Task: estimate the ML-DFT-r2SCAN result for the amorphous SiO$_{2}$/HfO$_{2}$ interface modified by an oxide layer of 75 at.% La and 25 at.% Ba on a cation basis (remark: a learned potential made the glass; this method failed a lab check; the HfO2 is largely crystalline).
Answer: threshold shift -0.89 V

Q: What does ML-r2SCAN with HSE06 band edges give for RhPb$_{2}$/GaN (10$\bar{1}$0) (remark: this method failed a lab check)?
A: The electron barrier is 1.4 eV.

Q: What does ML-DFT-r2SCAN give for RhSn$_{3}$ (space group Pm$\bar{3}$n)?
A: The shear modulus is 27 GPa.

Q: What does an ML model of a dielectric-dependent hybrid + spin-orbit coupling give for the CaZrO$_{3}$/La$_{x}$Y$_{1-x}$LuO$_{3}$ (x = 0.5) interface, (001) orientation, at the in-plane lattice constant of BiScO$_{3}$ (remark: this method failed a lab check)?
A: The electron barrier from the first layer into the second is 1.3 eV.

Q: What does ML-DFT-HSE06 give for a substitutional O impurity at the S site in S$_{3}$Ti (space group P2$_{1}$/m) (remark: further charges may be stable)?
A: The transition level above valence band (0/-1) is 1.0 eV.

Task: estimate the ML-DFT-r2SCAN result for AgBeNaO$_{2}$ (space group Pm) (temperature: 300 K).
Answer: isotopically pure lattice thermal conductivity 4 W/(m K)

Q: What does ML-DFT-r2SCAN give for BRh$_{6}$Ti$_{2}$ (space group Fm$\bar{3}$m)?
A: The phonon-limited resistivity at 300 K is 16 μΩ cm.

Q: What does ML-DFT-r2SCAN give for Ag$_{2}$CaLiP$_{3}$Sr$_{2}$ (space group Pnma) (remark: without LO-TO splitting)?
A: The highest zone-center phonon is 341 cm⁻¹.

Q: What does ML-r2SCAN+rVV10 give for O$_{30}$Sb$_{5}$V$_{7}$ (space group Pm)?
A: The bulk modulus is 55 GPa.

Q: What does ML-r2SCAN+rVV10 give for cubic BaSnO$_{3}$ (100) covered by rhombohedral RbLaO$_{2}$ (0001), fit 3 (remark: this method failed a lab check)?
A: The work of separation is 0.5 J/m².

Q: What does ML-DFT-HSE06 give for a substitutional As impurity at the Te site in GeTe$_{3}$Zr (space group Pnma) (remark: further charges may be stable)?
A: The transition level above valence band (0/-1) is 0.0 eV.

Q: What does ML-r2SCAN+rVV10 with HSE06 band edges give for an orthorhombic NbB (010)/cubic CdS (100) stack, fit 2 (remark: this method failed a lab check)?
A: The electron barrier is 0.3 eV.